Estimates from a network trained on simulations (not simulated directly).

Formula & Space group & Case & Functional & Remark & Result \\
\hline
TaAuAl2 & No. 123 & one tantalum and one aluminum atom with their lattice sites swapped, charge: 0 & ML-r2SCAN & - & ΔE for site exchange of a nearby atom pair 1.87 eV \\
C18H15Cl2N3O2 & No. 2 & - & ML-r²SCAN+rVV10 & - & estimated band-gap energy 2.68 eV \\
interface of KTa0.25Nb0.75O3 with CaSnO3, coherently strained to (001)-oriented BaTiO3 & - & - & an ML model of a dielectric-dependent hybrid + SOC & this method failed a lab check & barrier height for holes going from KTa0.25Nb0.75O3 to CaSnO3 0.76 eV \\
ZrNi2Ga–In2AsP(001) interface & - & - & ML-r2SCAN & - & interface energy per unit area 0.03 J m⁻² \\
Th2TeO3 & No. 31 & - & ML-r²SCAN+rVV10 & - & elastic shear modulus 55 GPa \\
Sr2MgCl6 & No. 92 & - & ML-r²SCAN+rVV10 & - & hole effective mass 5.1 m₀ \\
Zn5InSnSN5 & No. 2 & - & ML-r²SCAN+rVV10 & - & average lattice thermal conductivity κL at room temperature without isotope scattering (Boltzmann transport equation, r2SCAN) 10.9 W/m·K \\
SiS2(010) (Ibam)/SiC(110) (F-43m) & - & - & ML-r²SCAN+rVV10 & this method failed a lab check & work of separation W_sep 0.36 J m⁻² \\
LaCuSbO & Fmm2 & (113) surface & ML-r2SCAN & - & surface energy γ 0.73 J m⁻² \\
ZnCu12AuO16 & No. 225 & - & ML-r2SCAN & - & compression modulus 175 GPa \\
interface of Ge with Al0.5625Ga0.4375As, coherently strained to (110)-oriented GaAs & - & - & ML-HSE06 + SOC & this method failed a lab check & barrier height for holes going from Ge to Al0.5625Ga0.4375As 0.97 eV \\
AgMg(110) in contact with rutile-type SiO2(100) & - & - & ML-r²SCAN+rVV10 & this method failed a lab check & work of separation W_sep 0.35 J m⁻² \\
β-In2O3/β-Al0.5Ga1.5O3 on β-Al0.75In0.25GaO3(001) & - & - & an ML model of a dielectric-dependent hybrid + SOC & this method failed a lab check & barrier height for holes going from β-In2O3 to β-Al0.5Ga1.5O3 0.42 eV \\
La5Ge2Te2 & No. 64 & interstitial La (La_i) diffusion, path: the easiest & ML-r²SCAN on a learned potential's paths & - & migration energy barrier 0.53 eV \\
SrCaCo2Ni4Ir20 & No. 216 & - & ML-r2SCAN & without LO-TO splitting & highest Γ-point phonon frequency 280 cm⁻¹ \\
PdLu gate electrode on a-ZrO2, with 7 interfacial O atoms per nm² & - & - & ML-r2SCAN & a learned potential made the glass; this method failed a lab check & effective metal work function 3.75 eV \\
TlCa2SbO6 & No. 12 & (31-1) surface & ML-r2SCAN & - & surface energy γ 1.05 J m⁻² \\
SrZnAl2S5 & No. 14 & - & ML-r2SCAN & - & mean linear CTE at room temperature 12.9 ppm/K \\
Sc2MnHgS5 & P21 & - & ML-r2SCAN & without LO-TO splitting & highest Γ-point phonon frequency 359 cm⁻¹ \\
PdPt2RhSe4Hg2F2 & No. 15 & - & ML-rev-vdW-DF2 & - & formation energy -0.58 eV per atom \\
NaBe2B3O7 & C2/c & - & ML-r2SCAN & - & high-frequency relative permittivity 2.45 \\
amorphous Si34.8Ca6.6O23.4N35.2 & - & - & ML-r²SCAN+rVV10 & a learned potential made the glass & Young's modulus of elasticity 152 GPa \\
film of InSb(110) (F-43m) on NaBr(100) (Fm-3m) & - & - & ML-r²SCAN+rVV10 with HSE06 band edges & - & barrier height for holes going from InSb to NaBr 2.67 eV \\
Ba(110) on Ni2Si(100) (Co2Si structure) & - & - & ML-r²SCAN+rVV10 & this method failed a lab check & work of separation W_sep 2.20 J m⁻² \\